Estimated by a model fitted to DFT

bcc sodium(110) with a cubic zirconium nitride (100) overlayer / ML-r²SCAN+rVV10 / W_sep 0.65 J/m2
platinum(111)/niobium disilicide (0001) stack / ML-r²SCAN+rVV10 (remark: this method has passed no lab check, and failed one on pairs that react) / W_sep 4.39 J/m2
C2/m Ni3Sn4(100) on P63/mmc ZrNi3(10-11) / ML-r²SCAN+rVV10 / W_sep 3.65 J/m2
P63/mcm Sc5Si3(10-10) on Pmmn Ag3Sn(100) / ML-r²SCAN+rVV10 / W_sep 2.41 J/m2
tetragonal zinc fluoride (101) with a hexagonal palladium silicide (0001) overlayer / ML-r²SCAN+rVV10 (remark: this method failed a lab check: work of separation) / W_sep 0.76 J/m2
chalcopyrite silver aluminum telluride (110) with a tetragonal PdHg(110) overlayer / ML-r²SCAN+rVV10 (remark: this method failed a lab check: work of separation) / W_sep 0.9 J/m2
orthorhombic zinc germanium nitride (010) with a rosiaite-type lead metaantimonate (10-12) overlayer / ML-r²SCAN+rVV10 / W_sep 1.79 J/m2
rhombohedral La4Ti3O12(01-12) with a cubic iridium(100) overlayer / ML-r²SCAN+rVV10 (remark: this method failed a lab check: work of separation) / W_sep 1.42 J/m2